compound; symmetry; case; theory; remark; result
TiAl₂Ge (titanium aluminum germanide); No. 131; (111) face; ML-RPBE; -; adsorption energy of H by RPBE -0.16 eV
glassy Ge₇In₇P₁₂Ta₇₄; -; -; ML-r2SCAN+rVV10; a learned potential made the glass; formation energy -0.12 eV/atom
amorphous Si69Al31 oxynitride with 38% N; -; -; ML-hybrid DFT (HSE06); a learned potential made the glass; predicted gap with tail states 4.58 eV
Y-Pd-Au compound YPdAu; No. 63; (130) face; ML-RPBE; -; adsorption energy of CO by RPBE -0.73 eV
CsLa₃O₅ (cesium lanthanum oxide); No. 62; -; ML-hybrid DFT (HSE06); -; predicted band gap 4.82 eV
Dy-Ag-Sn compound DyAg₂Sn; No. 225; -; ML-DFT (r2SCAN); -; resistivity at 300 K 18.7 μΩ cm
B₆O₁₈Sr₃TiZr₂; No. 2; -; ML-DFT (r2SCAN); -; electronic permittivity 3.36
yttrium tantalate (001)/potassium iodide (110); -; -; ML-r2SCAN+rVV10 with HSE06 band edges; -; valence offset (film less substrate) -1.82 eV
53.2GeO₂–26.6Sc₂O₃–20.3MgO glass (mol%); -; -; ML-DFT (r2SCAN); a learned potential made the glass; predicted gap with tail states 3.85 eV
CdKNiRbS₅Se₅; No. 15; -; ML-r2SCAN+rVV10; -; predicted band gap 1.09 eV
La₅Al₂Si₇ (lanthanum aluminum silicide); No. 12; -; ML-DFT (r2SCAN); -; plasma frequency 2.72 eV
AsBr₄Sc₄Se; No. 13; -; ML-DFT (r2SCAN); -; shear modulus 14.7 GPa